These calculated values have been blurred a little, so none is exact

Crystal & Symmetry & Case & Theory & Remark & Binding energy E$_b$ (($\mathrm{F_{O}}$–$\mathrm{Si_{Hf}}$)$^{5-}$ from $\mathrm{F_{O}}^{-}$ + $\mathrm{Si_{Hf}}^{2-}$ + 2 e⁻, positive means attraction) [eV] \\
\hline
HZO & Pc, No. 7 & complex of fluorine on the oxygen site and silicon on the hafnium site ($\mathrm{F_{O}}$–$\mathrm{Si_{Hf}}$), ordered alloy & approximate HSE06 & some electrons of F_O–Si_Hf(-5) may be the host's own; F_O–Si_Hf(-5) may not be converged; some electrons of Si_Hf(-2) may be the host's own & 1.03 \\